Estimated by a model fitted to DFT

With ML-HSE06, we obtain for the Ca_Sn-F_O pair in rutile SnO2 (remark: shallow levels aren't counted) a thermodynamic 0/-1 level above the valence band of 0.91 eV.
With ML-HSE06, we obtain for K on Ga's site next to interstitial K in beta-Ga2O3 a charge-neutral pair binding energy of 3.69 eV.
With ML-estimated HSE06, we obtain for a complex of potassium replacing a gallium atom and potassium on the gallium site in zinc-blende GaP (remark: shallow levels aren't counted) a thermodynamic -1/-2 level above the valence band of 0.96 eV.
Calculations on one F atom in an interstitial position in the first coordination shell of Si occupying one O site in α-quartz SiO2 with estimated HSE06 (remark: shallow levels aren't counted) yield a transition level above valence band (+4/+3) of 0.23 eV.
Calculations on a vacancy left by a missing O atom and one W atom in place of a host Hf atom side by side in polar orthorhombic HfO2 with ML-estimated HSE06 (remark: shallow levels aren't counted) yield a transition level above valence band (-2/-3) of 5.03 eV.
With ML-predicted HSE06, we obtain for the Al_Ti-Y_Ti complex in rutile TiO2 a binding energy (attraction positive) for Al_Ti(-1) + Y_Ti(+1) → Al_Ti–Y_Ti(0) of 0.74 eV.
Calculations on P occupying one In site in the first coordination shell of an empty Zn lattice site in crystalline InGaZnO4, with Ga and Zn ordered in rows with estimated HSE06 yield an equilibrium binding energy at mid-gap of 1.62 eV.
With ML-estimated HSE06, we obtain for Y on In's site next to a vacancy of O in bixbyite In2O3 a binding energy for E_F pinned at the host's own trapped hole's level of -0.14 eV.
Calculations on the Se_As-Fe_i complex in zinc-blende GaAs with surrogate HSE06 yield a binding energy of the +2 complex of -0.37 eV.
With surrogate HSE06, we obtain for the nearest-neighbour configuration of Zn occupying one Al site and the Te_N substitutional defect in wurtzite AlN (P63mc) a pair binding energy for a Fermi level at the valence band's top of 2.38 eV.
Calculations on the Ge-on-C substitution paired with an extra F atom between lattice sites at nearest-neighbour distance in C (Fd-3m) with estimated HSE06 yield a binding energy for Ge_C(0) + F_i(-1) + h⁺ → Ge_C–F_i(0) of 0.41 eV.
With ML-estimated r2SCAN, we obtain for Be-site La with an adjacent Be vacancy carrying total charge -1 in BeO (wurtzite) a migration energy of 2.69 eV.
With estimated HSE06, we obtain for a nearest-neighbor pair of strontium replacing a zinc atom and a rhenium atom occupying a zinc site in zinc-blende ZnS (F-43m) a binding energy (positive if they attract) (Re_Zn(0) + Sr_Zn(0) → Re_Zn–Sr_Zn(0)) of 0.13 eV.
Calculations on the Al monovacancy directly beside substitutional Zr on the La site in rhombohedral LaAlO3 (R-3c) with ML-HSE06 (remark: shallow levels aren't counted) yield a transition level above valence band (+1/-2) of 0.99 eV.
Calculations on the nearest-neighbour configuration of Sn occupying one Mg site and Al occupying one Mg site in rock-salt MgO with estimated HSE06 yield a Fermi-level-dependent binding energy at mid-gap of -0.72 eV.
With ML-estimated HSE06, we obtain for the Ge_B-W_B complex in bulk hexagonal BN (remark: shallow levels aren't counted) a ε(0/-1) referenced to the valence band edge of 4.51 eV.
With ML-estimated HSE06, we obtain for a nearest-neighbor pair of interstitial O and Sc replacing a C atom in 4H-SiC (P63mc) (remark: shallow levels aren't counted) a transition level above valence band (-1/-3) of 2.98 eV.
Calculations on Pt in interstitial configuration with charge 0 in BAs (F-43m) (zinc-blende) with ML-r2SCAN yield a migration enthalpy of 1.18 eV.
Calculations on the interstitial N atom, q = +1 in YF3 (Pnma) (orthorhombic) with ML-estimated r2SCAN yield a diffusion barrier of 1.03 eV.
With ML-predicted HSE06, we obtain for a complex of substitutional In on the Sn sublattice and a Na_Sn substitution in litharge-type SnO (remark: shallow levels aren't counted) a thermodynamic -1/-2 level above the valence band of 0.27 eV.
Calculations on the Li_Ge-Si_Ge complex in rutile GeO2 with ML-HSE06 yield a binding energy (positive if they attract) (Li_Ge(-3) + Si_Ge(0) → Li_Ge–Si_Ge(-3)) of 0.15 eV.
Calculations on Ta on Sc's site next to interstitial Mn in cubic Sc2O3 (Ia-3) with ML-HSE06 yield a charge-conserving binding energy for Ta_Sc(+2) + Mn_i(+4) → Ta_Sc–Mn_i(+6) of -1.76 eV.
With ML-HSE06, we obtain for P on the Ge sublattice adjacent to an extra C atom between lattice sites in SiGe, ordered as zinc blende (the real alloy is random) a binding energy (positive if they attract) (P_Ge(+1) + C_i(0) → P_Ge–C_i(+1)) of 0.51 eV.
With ML-HSE06, we obtain for Te at a site normally held by P in the first coordination shell of the In monovacancy in zinc-blende InP (F-43m) a binding energy (Fermi level at mid-gap) of 1.38 eV.
Calculations on Hf on Si's site next to interstitial Cr in sinoite (Si2N2O) with surrogate HSE06 (remark: shallow levels aren't counted) yield a ε(0/-1) above the valence band maximum of 5.57 eV.
With estimated HSE06, we obtain for Al in place of one Ge atom paired with an extra, interstitial K atom in diamond-cubic Ge (Fd-3m) a binding energy (Fermi level at mid-gap) of 0.41 eV.
Calculations on vacancy-mediated Cr diffusion in Rh (Fm-3m) (fcc, on Rh's site, paired with a vacancy of Rh) with estimated r2SCAN yield a migration energy of 1.68 eV.
With ML-HSE06, we obtain for B_int [+3] in cuprite Cu2O a long-range migration barrier of 0.84 eV.
With ML-estimated HSE06, we obtain for the 1NN complex of Sr occupying one Zr site with the C_Zr substitutional defect in Hf0.5Zr0.5O2 in hafnia's polar orthorhombic form, with Hf and Zr in alternate (001) planes (remark: shallow levels aren't counted) a E(-2/-4) − E_VBM of 4.74 eV.
Calculations on Zr on Si's site next to interstitial Mn in beta-Si3N4 (P63/m) with ML-HSE06 yield a binding energy (positive if they attract) (Zr_Si(0) + Mn_i(+2) → Zr_Si–Mn_i(+2)) of 0.47 eV.
With ML-HSE06, we obtain for the P_N substitutional defect as a nearest neighbour of Mn occupying one Ga site in wurtzite GaN a binding energy (positive if they attract) (Mn_Ga(-1) + P_N(0) → Mn_Ga–P_N(-1)) of 0.12 eV.
Calculations on the nearest-neighbour pair of Fe at a site normally held by Zr and Ga at a site normally held by Zr in monoclinic ZrO2 with ML-HSE06 (remark: shallow levels aren't counted) yield a thermodynamic charge transition level (0/-1) from the valence band of 1.13 eV.